Predictions of a model fitted to DFT (not simulated directly).

Task: estimate the ML-r²SCANh result for FrRb2As in Cmcm (remark: without LO-TO splitting).
Answer: highest phonon wavenumber at q = 0 (without LO–TO splitting) 130 cm^-1